ML estimates for known or invented materials (not simulated directly):

When the (100) Tl$_{2}$CuMnS$_{4}$ surface (space group Fddd, no. 70) (from the bulk band edges) is calculated with ML-r2SCAN+rVV10, the VBM depth below vacuum is 5.2 eV. We ran ML-r2SCAN+rVV10 on Mo(110) on V-ended SrVO3(001) (cubic perovskite structure) (remark: this method failed a lab check) and found that its work of separation W$_{sep}$ is 3.2 J m-2. When BaO-terminated BaZrO$_{3}$(001) covered by Zn(0001) is calculated with ML-r2SCAN+rVV10 (remark: this method failed a lab check), the work of separation W$_{sep}$ is 0.8 J m-2. We ran ML-DFT-r2SCAN on Ba$_{3}$In$_{2}$O$_{6}$ (space group R$\bar{3}$c, no. 167) (temperature: 300) and found that its isotopically pure average lattice thermal conductivity at 300 K (r2SCAN, BTE) is 2.3 W/m·K. When the (001) NaLi$_{2}$SiF$_{8}$ surface (space group P2/m, no. 10) (from the bulk band edges) is calculated with ML-r2SCAN+rVV10, the VBM depth below vacuum is 8.8 eV. We ran ML-r2SCAN+rVV10 on LiSc$_{2}$ZnGe$_{3}$As$_{7}$ (space group R3, no. 146) and found that its hole effective mass m$_{p}$* is 0.6 m_0. We ran ML-DFT-r2SCAN on SiGe(001) covered by Rh$_{2}$Sn and found that its interface energy per unit area is -0.4 J m-2. When Bi$_{2}$O$_{3}$(010) covered by W(110) is calculated with ML-r2SCAN+rVV10 with HSE06 band edges, the Φ$_{Bn}$ is 1.0 eV.